Rough figures, taken from calculations and perturbed at random.

This section concerns largely disordered LaTa/amorphous ZrO₂, with 4.5 O/nm² at the interface (remark: a learned potential made the glass; doubtful), whose p-type SBH in approximate r²SCAN with HSE06 band edges is about 3.91 eV.
If approximate r²SCAN with HSE06 band edges is used for diamond(111) contacted by Bi (remark: this method failed its lab check), the resulting p-type SBH is 1.1 eV.
Modelling NbPtSi on 3C-SiC(001) (remark: this method failed its lab check) with approximate r²SCAN with HSE06 band edges, one finds that the p-type SBH is 1.92 eV.
The p-type SBH obtained with approximate r²SCAN+rVV10 with HSE06 band edges for a hcp Lu(0001) contact to InSe(0001) [P6̄m2] (remark: this method failed a lab check: a barrier's change between two metals on one substrate) is about 0.1 eV.
Based on approximate r²SCAN+rVV10 with HSE06 band edges, the p-type SBH for a bcc Mo(110) contact to trigonal CaSb₂O₆(112̄0) (remark: this method failed a lab check: a barrier's change between two metals on one substrate) is estimated at 4.56 eV.
The approximate r²SCAN with HSE06 band edges value of the p-type SBH for CdS(0001) contacted by YIr₂ (remark: this method failed its lab check) is about 2.92 eV.
As for a hexagonal MgB₂(0001) contact to rhombohedral Al₂O₃(0001) (remark: this method failed a lab check: a barrier's change between two metals on one substrate), the p-type SBH with approximate r²SCAN+rVV10 with HSE06 band edges comes out at about 3.10 eV.
The p-type SBH obtained with approximate r²SCAN with HSE06 band edges for Cd₂SeTe(001) contacted by ScCu₂Ga (remark: this method failed its lab check) is about 1.25 eV.
The predicted p-type SBH for a rhombohedral As(0001) contact to tetragonal CuAlS₂(101) (remark: this method failed a lab check: a barrier's change between two metals on one substrate), using approximate r²SCAN+rVV10 with HSE06 band edges, is about 1.83 eV.
